# Predictions of a model fitted to DFT for materials that may not exist (not simulated directly)

Task: estimate the ML-r2SCAN result for BiAg2Cu2 (P4/mbm).
Answer: rms band velocity at the Fermi level 10 ×10⁵ m/s

Q: What does ML-r2SCAN give for HfLi3In2C2 (P3m1)?
A: The rms band velocity at the Fermi level is 7.4 ×10⁵ m/s.

Task: estimate the ML-r2SCAN result for La2SnZn7As2 (R3).
Answer: rms band velocity at the Fermi level 4.9 ×10⁵ m/s

Task: estimate the ML-r2SCAN result for La2Al5Cu8Sn2 (Ibam).
Answer: rms band velocity at the Fermi level 5.9 ×10⁵ m/s

Q: What does ML-r2SCAN give for Ag2Pd3Mo (Cmmm)?
A: The rms band velocity at the Fermi level is 4.6 ×10⁵ m/s.

Task: estimate the ML-r2SCAN result for Zn2Au8Hf (C2/m).
Answer: rms band velocity at the Fermi level 6.8 ×10⁵ m/s

Task: estimate the ML-r2SCAN result for Co2BaSi2 (I4/mmm).
Answer: rms band velocity at the Fermi level 5.0 ×10⁵ m/s

Q: What does ML-r2SCAN give for Rh6Cu2Mn (C2/m)?
A: The rms band velocity at the Fermi level is 2.2 ×10⁵ m/s.

Task: estimate the ML-r2SCAN result for Al2Pd9Sb (P4/mmm).
Answer: rms band velocity at the Fermi level 3.2 ×10⁵ m/s

Q: What does ML-r2SCAN give for Lu2Ni3Si5 (Ibam)?
A: The rms band velocity at the Fermi level is 5.3 ×10⁵ m/s.

Q: What does ML-r2SCAN give for Cr2SbSnN (P21/m)?
A: The rms band velocity at the Fermi level is 3.5 ×10⁵ m/s.

Q: What does ML-r2SCAN give for Pt3Y2La2 (I2_13)?
A: The rms band velocity at the Fermi level is 2.1 ×10⁵ m/s.

Q: What does ML-r2SCAN give for Mg3Zn22Ga6Cu8 (Immm)?
A: The rms band velocity at the Fermi level is 8 ×10⁵ m/s.

Task: estimate the ML-r2SCAN result for GaAl5Ba5 (F-43m).
Answer: rms band velocity at the Fermi level 2.6 ×10⁵ m/s

Task: estimate the ML-r2SCAN result for Ga2PdCu (P4/mmm).
Answer: rms band velocity at the Fermi level 11 ×10⁵ m/s

Q: What does ML-r2SCAN give for GaPt15Ir4 (P4/mmm)?
A: The rms band velocity at the Fermi level is 2.9 ×10⁵ m/s.

Task: estimate the ML-r2SCAN result for AgTaZr4 (R3m).
Answer: rms band velocity at the Fermi level 3.1 ×10⁵ m/s

Q: What does ML-r2SCAN give for Au2Pt2CuGaZn2 (Cmcm)?
A: The rms band velocity at the Fermi level is 9 ×10⁵ m/s.

Q: What does ML-r2SCAN give for Zn10MgCa (C2/m)?
A: The rms band velocity at the Fermi level is 9 ×10⁵ m/s.

Task: estimate the ML-r2SCAN result for RhZr3Y3Te2 (P-62m).
Answer: rms band velocity at the Fermi level 3.1 ×10⁵ m/s

Q: What does ML-r2SCAN give for AgPd3Zr6Hf2 (P4/mmm)?
A: The rms band velocity at the Fermi level is 4.2 ×10⁵ m/s.

Q: What does ML-r2SCAN give for Zn3La (Pmmn)?
A: The rms band velocity at the Fermi level is 4.2 ×10⁵ m/s.

Q: What does ML-r2SCAN give for Ni12Zn3Ca7Sr3Ba (F-43m)?
A: The rms band velocity at the Fermi level is 2.8 ×10⁵ m/s.

Task: estimate the ML-r2SCAN result for AlCo5In2Si2 (P4/mbm).
Answer: rms band velocity at the Fermi level 3.7 ×10⁵ m/s

Task: estimate the ML-r2SCAN result for Al2PdSrGe (I4mm).
Answer: rms band velocity at the Fermi level 7.3 ×10⁵ m/s

Q: What does ML-r2SCAN give for IrBa2Ge (R3m)?
A: The rms band velocity at the Fermi level is 3.5 ×10⁵ m/s.

Q: What does ML-r2SCAN give for PaCa2Cu2Al2 (R-3m)?
A: The rms band velocity at the Fermi level is 3.3 ×10⁵ m/s.

Task: estimate the ML-r2SCAN result for Pt6Ni2MgLa2 (Pmm2).
Answer: rms band velocity at the Fermi level 3.6 ×10⁵ m/s

Task: estimate the ML-r2SCAN result for ScPt8Sb2 (Immm).
Answer: rms band velocity at the Fermi level 4.8 ×10⁵ m/s

Task: estimate the ML-r2SCAN result for Ni3Zn6Al19Hf3Ba4 (P4mm).
Answer: rms band velocity at the Fermi level 5.2 ×10⁵ m/s

Task: estimate the ML-r2SCAN result for Rh4RuTa5 (P4/mmm).
Answer: rms band velocity at the Fermi level 5.4 ×10⁵ m/s

Task: estimate the ML-r2SCAN result for LiRh2Se4 (Fd-3m).
Answer: rms band velocity at the Fermi level 2.0 ×10⁵ m/s